| compound | space group | method | result |
|---|---|---|---|
| La3CoO6 | R-3 | ML-r²SCAN | m*_DOS (electrons) 14 mₑ |
| AgMg3Sr2As4 | No. 156 | ML-r²SCAN | ε2 at 5 eV excluding the intraband (Drude) term 9 |